# Surrogate-model predictions for possibly hypothetical materials (not calculations)

ML-r2SCAN predicts that the (20-21) surface of Mg3Ga2Al3 (P63/mmc) has a work function φ of 3.90 eV.